Estimated by a model fitted to DFT

| Formula | Theory | Remark | Work of separation W_sep [J m⁻²] |
|---|---|---|---|
| silver(110) deposited on dinickel silicide (001) | ML-predicted r²SCAN+rVV10 | - | 2.6 |
| vanadium aluminum carbide (0001) deposited on potassium arsenide (0001) | ML-predicted r²SCAN+rVV10 | this method failed a lab check: work of separation | 0.9 |
| niobium(111) deposited on cubic carbon(100) | ML-predicted r²SCAN+rVV10 | this method failed a lab check: work of separation | 5.5 |
| MgSe₂(110) deposited on yttrium platinum antimonide (110) | ML-predicted r²SCAN+rVV10 | - | 1.6 |
| zirconium ditelluride (0001) deposited on cubic carbon(100) | ML-predicted r²SCAN+rVV10 | this method failed a lab check: work of separation | 0.6 |
| Fm-3m CoSi2(110) on C2/m CuAl(10-1) | ML-predicted r²SCAN+rVV10 | - | 2.6 |
| yttrium dihydride (110) deposited on PtSn₂(110) | ML-predicted r²SCAN+rVV10 | - | 1.6 |
| cobalt aluminide (110) deposited on germanium(110) | ML-predicted r²SCAN+rVV10 | this method failed a lab check: work of separation | 2.7 |
| gold(111) deposited on NdZn(111) | ML-predicted r²SCAN+rVV10 | - | 3 |
| tantalum dioxide (100) deposited on aluminum carbide (0001) | ML-predicted r²SCAN+rVV10 | this method failed a lab check: work of separation | 1.1 |
| ZrNi₃(0001) deposited on platinum ditelluride (0001) | ML-predicted r²SCAN+rVV10 | - | 2 |
| antimony(0001) deposited on NdHg(110) | ML-predicted r²SCAN+rVV10 | - | 1.2 |
| hafnium diboride (101̄1) deposited on bismuth oxytelluride (103) | ML-predicted r²SCAN+rVV10 | this method failed a lab check: work of separation | 2 |
| I4/mcm Fe2B(001) on I23 Bi12GeO20(100) | ML-predicted r²SCAN+rVV10 | this method failed a lab check: work of separation | 1.6 |
| pentaniobium trisilicide (110) deposited on Nb₃Te(110) | ML-predicted r²SCAN+rVV10 | - | 4.6 |
| ruthenium(101̄0) deposited on HfPdSn(100) | ML-predicted r²SCAN+rVV10 | this method failed a lab check: work of separation | 4.2 |
| Hf₅Te₄(110) deposited on molybdenum trioxide (100) | ML-predicted r²SCAN+rVV10 | this method failed a lab check: work of separation | 1.4 |
| Ag₃PSe₄(010) deposited on Zn₃Mo₂O₉(001) | ML-predicted r²SCAN+rVV10 | - | 0.4 |
| Te₃SeO₈(001) deposited on potassium peroxide (110) | ML-predicted r²SCAN+rVV10 | - | 0.5 |
| Pm-3m Ni3Si(110) on P63/mmc Be(10-10) | ML-predicted r²SCAN+rVV10 | - | 5.5 |
| diiridium phosphide (111) deposited on YCu₅(101̄0) | ML-predicted r²SCAN+rVV10 | - | 3.5 |
| titanium digermanide (010) deposited on nickel ditelluride (0001) | ML-predicted r²SCAN+rVV10 | - | 0.9 |
| Fm-3m Pd(100) on Fm-3m Co2MnAl(100) | ML-predicted r²SCAN+rVV10 | - | 5.4 |
| TaNi₂(110) deposited on calcium telluride (100) | ML-predicted r²SCAN+rVV10 | this method failed a lab check: work of separation | 1.2 |